Estimates from a network trained on simulations (not first-principles results).

Hf$_{15}$Ga [Pm-3m] by ML-r2SCAN => cohesive energy per atom 6.2 eV/atom
HfTiFeN [Cmcm] by ML-r2SCAN => cohesive energy per atom 6.2 eV/atom
Ba$_2$AuGe [Amm2] by ML-r2SCAN => cohesive energy per atom 3.5 eV/atom
AlFe$_2$RhO$_6$ [Pnma] by ML-r2SCAN => cohesive energy per atom 5.4 eV/atom
Ag$_2$HfGeO$_5$ [Pna2$_1$] by ML-r2SCAN+rVV10 => cohesive energy per atom 5.4 eV/atom
InNbS$_2$ [P6$_3$/mmc] by ML-r2SCAN => cohesive energy per atom 4.7 eV/atom
AgZnAlSe3 [Fddd] by ML-r2SCAN+rVV10 => cohesive energy per atom 3.4 eV/atom
C$_5$F$_{11}$ZnN$_3$O$_3$ [P-1] by ML-r2SCAN+rVV10 => cohesive energy per atom 4.5 eV/atom
Yb3Zn2 [P4/mbm] by ML-r2SCAN => cohesive energy per atom 2.2 eV/atom
TlSmTe$_2$ [R-3m] by ML-r2SCAN+rVV10 => cohesive energy per atom 4.2 eV/atom
Ca3Lu2Ge3S12 [P-1] by ML-r2SCAN => cohesive energy per atom 4.6 eV/atom
SrBeAu [I4$_1$md] by ML-r2SCAN => cohesive energy per atom 3.3 eV/atom
TiYB₄ [P6/mmm] by ML-r2SCAN => cohesive energy per atom 6.4 eV/atom
Cs3Ba2I7 [I4/mmm] by ML-r2SCAN => cohesive energy per atom 3.1 eV/atom
MgSnS$_2$ [Cc] by ML-r2SCAN+rVV10 => cohesive energy per atom 3.9 eV/atom
TaNb$_6$Pd$_6$ [R-3m] by ML-r2SCAN => cohesive energy per atom 5.8 eV/atom
Y$_4$PdAu$_5$ [P4/mmm] by ML-r2SCAN => cohesive energy per atom 4.7 eV/atom
MnCrIn$_4$Ge$_3$ [C2/m] by ML-r2SCAN => cohesive energy per atom 3.0 eV/atom
Ac$_2$YMgN [P4/mmm] by ML-r2SCAN+rVV10 => cohesive energy per atom 4.4 eV/atom
ScRbS$_2$ [P3m1] by ML-r2SCAN+rVV10 => cohesive energy per atom 4.7 eV/atom
YMg$_3$Ag [P-3m1] by ML-r2SCAN => cohesive energy per atom 2.5 eV/atom
Rh$_5$Co$_2$Ni [I4/mmm] by ML-r2SCAN => cohesive energy per atom 5.1 eV/atom
Tl$_2$GeSe$_5$ [I4/mcm] by ML-r2SCAN+rVV10 => cohesive energy per atom 3.1 eV/atom
Pd$_6$Ag$_2$P [Fm-3m] by ML-r2SCAN => cohesive energy per atom 4.0 eV/atom